Estimated by a model fitted to DFT

We ran estimated r²SCAN+rVV10 on Pd3B(001) [Pnma]/LaSn3(110) [Pm-3m] and found that its separation work is 2.24 J m-2.

When C2/c Li3TaO4(001) on P63/mmc InGaO3(11-20) is calculated with estimated r²SCAN+rVV10, the separation work is 1.48 J m-2.

When ThOTe(001) [P4/nmm]/BaZnOS(001) [Cmcm] is calculated with estimated r²SCAN+rVV10, the separation work is 0.37 J m-2.

When I4/mmm WSi2(001) on P4/mcc NbTe4(110) is calculated with estimated r²SCAN+rVV10, the separation work is 1.01 J m-2.

When V3Sb(111) [Pm-3n]/LaH2(111) [Fm-3m] is calculated with estimated r²SCAN+rVV10, the separation work is 2.47 J m-2.

When Pm-3m ScPt(110) on Pm-3m HoMg(110) is calculated with estimated r²SCAN+rVV10, the separation work is 2.39 J m-2.

When YSi(010) [Cmcm]/TiAl3(001) [I4/mmm] is calculated with estimated r²SCAN+rVV10, the separation work is 2.05 J m-2.

When La(0001) [P6_3/mmc]/Cs2HgO2(101) [I4/mmm] is calculated with estimated r²SCAN+rVV10 (remark: this method failed a lab check: work of separation), the separation work is 1.48 J m-2.